Output of a DFT surrogate for possibly hypothetical materials (not simulated directly).

When a (01-12)-oriented surface of platinum diarsenide (PtAs2) (R-3m) is calculated with an ML model of the study of adsorption in HSE06+D4 (starting from r2SCAN's structures), the HSE06-D4 E_ad of F is -0.11 eV.
We ran ML-RPBE on the (01-15) surface of La2Co (R-3m) and found that its E_ads(H) from RPBE is -0.59 eV.